Estimates, from a fitted model

Columns: ML-estimated E_g [eV]; ML-estimated T_m [K]; ML-estimated atomic volume Ω [Å³ per atom]; ML-estimated formation enthalpy [eV/atom]
Ag1 Cs2 O6 Te1 V1: 2.62 980 19.09 -1.77
SnK4S4: 2.87 1028 30.4 -1.27
O9 Re2 Sb1: 3.41 819 15.42 -1.56
Cs3Bi1.72Sb0.28Br9: 2.53 963 38.4 -1.35
As4 O17 Si1 Zn9: 4.11 1284 13.56 -1.80
CsRbHgCl4: 3.97 629 34.4 -1.66
orthorhombic C4H19Cs18.81Rb0.19Hg7N4S19 (Cmcm): 2.64 639 24.8 -0.65
Rb2 Se11 Ta4: 0.68 1255 27.7 -0.96
Ga2GeFe0.25Pb0.75Se6: 1.81 999 25.9 -0.56
Bi0.92Dy0.08VO4: 2.65 1245 13.81 -2.04
Cs2Hg2.58Mg0.42S4: 2.64 979 29.2 -0.83
CsBa3B2SbS8: 2.80 1194 27.0 -1.41
Mg0.99Ca0.01Be2N2: 5.03 1963 7.73 -1.25
Hg3 Na2 Se4: 1.47 920 25.8 -0.57
Cs2SiSe2.4S0.6: 2.89 914 35.7 -1.26
Cd3 Cu6 Pd2 Se14 Sn3: 0.91 1002 23.9 -0.42